Surrogate-model predictions

Calculations on Ag on Hf's site next to Sr on Hf's site in monoclinic HfO2 with surrogate HSE06 yield a binding energy for Ag_Hf(-2) + Sr_Hf(-2) → Ag_Hf–Sr_Hf(-4) of -0.27 eV.